These calculated values have been blurred a little, so none is exact

Crystal & Symmetry & System & Theory & Remark & Result \\
\hline
4H-SiC & - & nearest-neighbour configuration of the F-on-C substitution and the As-on-Si substitution & approximate HSE06 & - & association energy for As_Si(+1) + F_C(-1) → As_Si–F_C(0) 2.22 eV \\
wurtzite AlN & - & substitutional Hf on the Al site next to Hf substituting for Al & approximate HSE06 & - & binding energy, neutral complex from neutral partners 1.61 eV \\
wurtzite GaN & - & Al_Ga-N_i pair & approximate HSE06 & - & association energy for Al_Ga(0) + N_i(+1) → Al_Ga–N_i(+1) 0.02 eV \\
monoclinic ZrO2 & - & empty Zr lattice site as a nearest neighbour of the H interstitial & approximate HSE06 & the host may rearrange around v_Zr–H_i(+1); the host may rearrange around v_Zr(0); v_Zr can rearrange into a lower defect & equilibrium binding energy at the host's own trapped hole's level 1.23 eV \\
β-Ga2O3 & C2/m & sulfur at an oxygen site next to a gallium interstitial & approximate HSE06 & - & E_B (neutral) -0.05 eV \\
hafnon, HfSiO4 & - & nearest-neighbor pair of a Ti atom occupying a Hf site and Al on the Si site & approximate HSE06 & - & pair binding energy at total charge -3 -1.16 eV \\
zinc-blende GaAs & - & Ga on As's site next to Te on As's site & approximate HSE06 & - & binding energy for Ga_As(-1) + Te_As(+1) → Ga_As–Te_As(0) 0.57 eV \\
monoclinic HfO2 & - & N on O's site next to Y on Hf's site & approximate HSE06 & N_O(+5) may not be converged & fixed-charge binding energy for N_O(+5) + Y_Hf(-1) → N_O–Y_Hf(+4) 1.57 eV \\